| Compound | Space group | Case | Theory | Remark | Result |
|---|---|---|---|---|---|
| amorphous Zr47Al38Zn8Sn7 oxide | - | - | ML-r2SCAN+rVV10 | a learned potential made the glass | mass density 4.8 g/cm3 |
| Zr3Co on amorphous HfO2 | - | - | ML-r2SCAN meta-GGA | a learned potential made the glass; this method failed a lab check | metal gate effective work function 3.5 eV |
| SrRh2Se4 | #166 | - | ML-r2SCAN meta-GGA | without LO-TO splitting | highest optical phonon frequency at Γ 239 cm⁻¹ |
| CuZn(110) on KBr(001) (rock salt structure) | - | - | ML-r2SCAN+rVV10 | this method failed a lab check | interface separation energy 0.3 J m⁻² |
| PbTl2GeTe4 | #8 | - | ML-r2SCAN+rVV10 | - | average lattice thermal conductivity κ_L at room temperature without isotope scattering (Boltzmann transport equation, r2SCAN) 0.31 W/(m·K) |
| Fr3KF4 | Cmmm | (110) surface, from the bulk band edges | ML-r2SCAN meta-GGA | - | VBM depth below vacuum 5.2 eV |
| ordered MgTe0.6S0.4 | #119 | neutral vacancy on the Mg sublattice (V_Mg), magnesium chemical potential at its upper limit | ML-r2SCAN meta-GGA | - | formation energy E_f 4.3 eV |
| CrMnAu2 | #123 | - | ML-r2SCAN meta-GGA | - | estimated band-gap energy 0.0 eV |
| Pb3P6O6N8 | #147 | - | ML-r2SCAN meta-GGA | - | effective hole mass 1.4 m₀ |
| tetragonal TmOI(001) on top of trigonal HfS2(0001) | - | - | ML-r2SCAN+rVV10 with HSE06 band edges | 4f levels left out | valence band discontinuity ΔE_v (positive if higher in the film) 0.3 eV |
| MgSnN2 | Pna21 | neutral N vacancy, N-rich | ML-r2SCAN meta-GGA | - | formation energy E_f 1.9 eV |
| Ni3SiO5 | I4/mcm | O vacancy | ML-DD-RSH-CAM | further charges may be stable | (1+/0) CTL above the VBM 3.0 eV |
| C15H12N2O3 | #4 | carbon–nitrogen anti-site defect pair, charge: 0 | ML-r2SCAN+rVV10 | - | antisite pair formation energy (nearby sites) 0.9 eV |
| tetragonal Sn(100)/tetragonal AgYTe2(001) stack | - | - | ML-r2SCAN+rVV10 | this method failed a lab check | work of separation per unit area 0.5 J m⁻² |
| orthorhombic ScAlN2(110) [wurtzite (10-10)]/rhombohedral KDyS2(10-14) stack | - | - | ML-r2SCAN+rVV10 | this method failed a lab check | work of separation per unit area 1.0 J m⁻² |
| BiGaSc2O6 | #15 | (001) surface plane, from the bulk band edges | ML-HSE06 hybrid DFT | - | VBM depth below vacuum 6.0 eV |